{"formula": "non-crystalline Se66Sb18As16", "xc": "ML-r2SCAN+rVV10", "remark": "a learned potential made the glass", "density [g/cm³]": 4.80}
{"formula": "amorphous Si16As6Sb13Te65", "xc": "ML-r2SCAN+rVV10", "remark": "a learned potential made the glass", "density [g/cm³]": 5.08}